Learned estimates of DFT results for known or invented materials:

ML-r2SCAN+rVV10 with HSE06 band edges run on SrAgP(0001) on top of HfO2(001) (Pbca) finished: VBO (film relative to the substrate) = 5.49 eV